Estimates from a network trained on simulations for real and hypothetical materials:

ML-r²SCAN+rVV10 run on fcc Al(111) on an AlB2-type YSi2(10-10) substrate (remark: this method failed a lab check) finished: work of separation = 1.64 J/m^2
ML-r²SCAN+rVV10 run on cubic MgSe(100) on an orthorhombic Si2N2O(110) substrate (remark: this method failed a lab check) finished: work of separation = 1.21 J/m^2
ML-r²SCAN+rVV10 run on monoclinic Al2O3(100) on a trigonal BaMg2Sb2(0001) substrate (remark: this method failed a lab check) finished: work of separation = 0.57 J/m^2
ML-r²SCAN+rVV10 run on δ-Ni2Si(001) on a cubic PbSe(110) substrate (remark: this method failed a lab check) finished: work of separation = 1.54 J/m^2
ML-r²SCAN+rVV10 run on tetragonal Ni3P(100) on an orthorhombic CaCl2(010) substrate (remark: this method failed a lab check) finished: work of separation = 0.68 J/m^2
ML-r²SCAN+rVV10 run on tetragonal Ti2N(111) on a monoclinic ZnSiO3(110) substrate, lattice match 2 (remark: this method failed a lab check) finished: work of separation = 2.63 J/m^2
ML-r²SCAN+rVV10 run on orthorhombic TiSi(001) on a hexagonal VB2(10-11) substrate, lattice match 2 (remark: this method failed a lab check) finished: work of separation = 2.85 J/m^2
ML-r²SCAN+rVV10 run on D03 Fe3Al(111) on a hcp Tl(0001) substrate, lattice match 4 (remark: this method failed a lab check) finished: work of separation = 2.09 J/m^2
ML-r²SCAN+rVV10 run on zinc-blende ZnTe(110) on a hexagonal Ru(0001) substrate (remark: this method failed a lab check) finished: work of separation = 2.06 J/m^2
ML-r²SCAN+rVV10 run on cubic CaSe(100) on a cubic GaP(110) substrate (remark: this method failed a lab check) finished: work of separation = 0.34 J/m^2
ML-r²SCAN+rVV10 run on P-3m1 MgBr2(0001) on P63mc CdSe(10-10) (remark: this method failed a lab check) finished: work of separation = 0.17 J/m^2
ML-r²SCAN+rVV10 run on fcc Pt(110) on an orthorhombic Rh2O3(100) substrate (remark: this method failed a lab check) finished: work of separation = 2.74 J/m^2
ML-r²SCAN+rVV10 run on Fm-3m ErAs(100) on Cmcm ZrSi2(010) (remark: this method failed a lab check) finished: work of separation = 1.92 J/m^2
ML-r²SCAN+rVV10 run on tetragonal Zr3Te(110) on a γ-Bi2MoO6(110) substrate (remark: this method failed a lab check) finished: work of separation = 4.08 J/m^2
ML-r²SCAN+rVV10 run on Pnma GdGaO3(110) on P63/mmc Ho(10-10) (remark: this method failed a lab check) finished: work of separation = 3.61 J/m^2
ML-r²SCAN+rVV10 run on orthorhombic ScGe2(010) on a tetragonal Ta2Se(001) substrate (remark: this method failed a lab check) finished: work of separation = 0.96 J/m^2